crystal	space group	functional	small-sphere absorption in water over the 700–1350 nm range [μm²/μm³]
La2ZrCo	Pnma	ML-DFT-r2SCAN	3.92
monoclinic technetium phosphide (Tc$_{2}$P)	C2/m	ML-DFT-r2SCAN	3.32
hexagonal LaGe$_{2}$Bi$_{2}$Ir$_{6}$	P-6m2	ML-DFT-r2SCAN	4.40
rhombohedral Zn-Pt-Cu-Ag compound Zn$_{4}$PtCu$_{2}$Ag	R-3m	ML-DFT-r2SCAN	1.23
monoclinic Ba-Ag-Rh-Sn compound Ba$_{2}$AgRh$_{6}$Sn	C2/m	ML-DFT-r2SCAN	4.28
Sr2Ag4Bi3	Fmmm	ML-DFT-r2SCAN	4.79
hexagonal Sc-Ru-Ca-Zn compound Sc$_{4}$RuCaZn$_{2}$	P6$_{3}$/mmc	ML-DFT-r2SCAN	6.80
tetragonal Ca-Y-Pt-Al compound CaY$_{2}$Pt$_{4}$Al$_{3}$	P-4m2	ML-DFT-r2SCAN	5.78
monoclinic Sc$_{4}$GeAs$_{2}$Se	P2/m	ML-DFT-r2SCAN	5.93
monoclinic Ba-Sr-Au compound BaSr$_{6}$Au$_{2}$	C2/m	ML-DFT-r2SCAN	7.76
W2Ir9Ru	P4/mmm	ML-DFT-r2SCAN	2.57
tetragonal Ba$_{2}$Dy$_{3}$Ni$_{2}$Ge$_{6}$Au$_{3}$	P-4m2	ML-DFT-r2SCAN	6.58
CaIn7	P-6m2	ML-DFT-r2SCAN	1.31
monoclinic CaBIr	C2/m	ML-DFT-r2SCAN	8.02
PuIr3Pd2	P6/mmm	ML-DFT-r2SCAN	3.07
tetragonal Co-Rh-Ga compound Co$_{2}$RhGa$_{3}$	P4/mmm	ML-DFT-r2SCAN	6.54
TaHf2	C2/c	ML-DFT-r2SCAN	4.73
tetragonal ordered LaPd$_{2}$In$_{0.5}$Al$_{1.5}$	P-4m2	ML-DFT-r2SCAN	5.07
tetragonal Pd-Al compound PdAl$_{8}$	P-4m2	ML-DFT-r2SCAN	1.38
SrAgGa	C2/m	ML-DFT-r2SCAN	5.71
monoclinic Sr$_{4}$MgTe$_{2}$Pd$_{12}$O	C2/m	ML-DFT-r2SCAN	6.36
cubic Er$_{4}$NAl$_{12}$	Im-3m	ML-DFT-r2SCAN	3.92
tetragonal Ir-Tl-Al compound Ir$_{12}$TlAl$_{3}$	P4/mmm	ML-DFT-r2SCAN	3.33
YErFe4O8	Fd-3m	ML-r²SCAN+U	2.94